Surrogate-model predictions

P-6m2 WN(10-12) on Fm-3m Pt(110) by ML-estimated r2SCAN+rVV10 => work of separation 5.75 J/m²
C2/m CoGe(001) on Pnma BaI2(101) by ML-estimated r2SCAN+rVV10 (remark: this method failed a lab check: work of separation) => work of separation 0.83 J/m²
P6/mmm YCo5(11-21) on Pm-3m CoAl(100) by ML-estimated r2SCAN+rVV10 => work of separation 4.83 J/m²
film of Pm-3m RuAl(100) on Fm-3m NaCl(100) by ML-estimated r2SCAN+rVV10 (remark: this method failed a lab check: work of separation) => work of separation 0.88 J/m²